Learned estimates of DFT results for possibly hypothetical materials

[ML-r2SCAN] O-doped W at 600 K: grain boundary segregation free energy = -3.16 eV
[ML-r2SCAN] glassy Si0.59Ta0.22La0.19O1.44N0.38 (remark: a learned potential made the glass): formation energy E_f = -2.64 eV atom⁻¹
[ML-r2SCAN+rVV10] Ag2SiS3(10-1) [P2_1/c] covered by titanium trialuminide (112) [I4/mmm] (remark: this method failed a lab check): work of separation (WoS) = 1.26 J m-2
[ML-r2SCAN] tetragonal LiHoCdP2 in I-4m2: incompressibility = 72 GPa